## BaMg2BiSb [P3m1], 300 K
ML-r2SCAN+rVV10 results
lattice component of thermal diffusivity: 4.6 mm²/s

## Na6PdF8 [Fm-3m], 300 K
ML-r2SCAN results
lattice component of thermal diffusivity: 1.22 mm²/s

## AgAlTeSe [I212121], at 300 K
ML-r2SCAN+rVV10 results
lattice component of thermal diffusivity: 0.43 mm²/s

## Mg2NiF6 [Cmce], 300 K
ML-r2SCAN results
lattice component of thermal diffusivity: 2.94 mm²/s